Estimates for ideal, clean interfaces

[estimated r²SCAN+rVV10] Cmcm NbB(001) on P-4m2 Si3Ge(112) [diamond structure (110)] (remark: this method failed a lab check: work of separation): W_sep = 3.21 J/m²
[estimated r²SCAN+rVV10] Imm2 Cu2GeTe3(010) on I41/amd Mo2N(001): W_sep = 1.78 J/m²
[estimated r²SCAN+rVV10] bcc V(110) deposited on cubic HoTl(100): W_sep = 3.26 J/m²
[estimated r²SCAN+rVV10] W(110)/PdSi(111) stack (remark: this method has passed no lab check, and failed one on pairs that react): W_sep = 4.24 J/m²
[estimated r²SCAN+rVV10] tetragonal YSi2(001) deposited on fcc Pt(100): W_sep = 5.81 J/m²
[estimated r²SCAN+rVV10] hexagonal Zr3Al3C5(0001) deposited on rhombohedral NiBr2(0001) (remark: this method failed a lab check: work of separation): W_sep = 0.63 J/m²
[estimated r²SCAN+rVV10] orthorhombic Ta3N5(001) deposited on tetragonal Ga2Te5(101): W_sep = 0.6 J/m²
[estimated r²SCAN+rVV10] I-42m Cu2CdSiTe4(001) on Pm-3m KHgF3(100): W_sep = 0.81 J/m²
[estimated r²SCAN+rVV10] C2/m TaAs2(20-1) on P63/m Ti3Se4(10-10): W_sep = 1.46 J/m²
[estimated r²SCAN+rVV10] cubic Pd3Sn(111) deposited on bcc Na(100): W_sep = 1.35 J/m²
[estimated r²SCAN+rVV10] fcc Rh(100) deposited on fcc Th(100): W_sep = 4.98 J/m²
[estimated r²SCAN+rVV10] cubic BeS(100) deposited on β-PbF2(111): W_sep = 1.16 J/m²
[estimated r²SCAN+rVV10] Pm-3m BaZrO3(100) on P63/mmc Sc2O2S(0001): W_sep = 1.36 J/m²
[estimated r²SCAN+rVV10] tetragonal Zr3Te(110) deposited on tetragonal InGaP2(112) [zincblende (110)] (remark: this method failed a lab check: work of separation): W_sep = 3.53 J/m²
[estimated r²SCAN+rVV10] hexagonal LaGa2(10-11) deposited on c-BN(110) (remark: this method failed a lab check: work of separation): W_sep = 1.04 J/m²
[estimated r²SCAN+rVV10] Pnma Ni2Si(101) on Pnma Cs2S(001) (remark: this method failed a lab check: work of separation): W_sep = 0.93 J/m²
[estimated r²SCAN+rVV10] bcc Nb(110) deposited on rhombohedral CaSnF6(11-20) (remark: this method failed a lab check: work of separation): W_sep = 2.41 J/m²
[estimated r²SCAN+rVV10] tetragonal NbP(001) deposited on cubic PtSn2(111): W_sep = 2.73 J/m²
[estimated r²SCAN+rVV10] tetragonal Ta5Si3(101) deposited on hexagonal Tm(10-10): W_sep = 3.48 J/m²
[estimated r²SCAN+rVV10] Fm-3m NiSi2(111) on I4/mmm Gd2BiO2(001): W_sep = 2.39 J/m²
[estimated r²SCAN+rVV10] tetragonal Hf2Ge(112) deposited on tetragonal Y2BiO2(001): W_sep = 2.41 J/m²
[estimated r²SCAN+rVV10] hexagonal CuS(0001) deposited on β′-TaRu(110): W_sep = 3.01 J/m²
[estimated r²SCAN+rVV10] wurtz-stannite Cu2MgSiS4(010) deposited on cubic BaS(100): W_sep = 0.49 J/m²
[estimated r²SCAN+rVV10] orthorhombic Al4CO4(110) deposited on antifluorite Be2C(111): W_sep = 1.37 J/m²